Neural-network predictions for possibly hypothetical materials (not simulated directly):

compound & symmetry & case & theory & VBM depth below vacuum [eV] \\
\hline
NaY(SO4)2 & P-62m & (21-30) surface, from the bulk band edges & ML-r²SCAN & 8.08 \\